{"compound": "tetragonal GaInSb₂", "space_group": "P4̄m2", "method": "ML-r²SCAN and r²SCAN+rVV10", "ε(0)": 17.7}
{"compound": "Al2TiO5", "space_group": "Cmcm", "method": "ML-DFT (r2SCAN)", "ε(0)": 16.0}
{"compound": "monoclinic Na₂NiTiO₄", "space_group": "C2/c", "method": "ML-r²SCAN+U, with HSE06's ε∞", "ε(0)": 17.2}
{"compound": "monoclinic CoZrBr₆", "space_group": "C2/c", "method": "ML-r²SCAN+U+rVV10 and HSE06", "ε(0)": 7.5}
{"compound": "trigonal AsTeI", "space_group": "P3m1", "method": "ML-r²SCAN and r²SCAN+rVV10", "ε(0)": 54.6}
{"compound": "tetragonal CaAl₃Ga₆P₉", "space_group": "P4̄", "method": "ML-HSEsol", "ε(0)": 12.3}
{"compound": "C6H4KNO3", "space_group": "Pmm2", "method": "ML-r²SCAN and r²SCAN+rVV10", "ε(0)": 4.49}
{"compound": "tetragonal BaWO₄", "space_group": "I4₁/a", "method": "ML-DFT (r2SCAN)", "ε(0)": 8.8}
{"compound": "monoclinic In₃SiCN₃", "space_group": "C2/c", "method": "ML-DFT (r2SCAN)", "ε(0)": 14.4}
{"compound": "tetragonal GdOI", "space_group": "P4/nmm", "method": "ML-r²SCAN+rVV10 and HSE06", "ε(0)": 11.9}
{"compound": "Sr2MgCrN4", "space_group": "Pmmn", "method": "ML-DFT (r2SCAN)", "ε(0)": 15.5}
{"compound": "triclinic Na₆In₂Ga₄Si₃Se₁₈", "space_group": "P1", "method": "ML-r²SCAN+rVV10", "ε(0)": 9.7}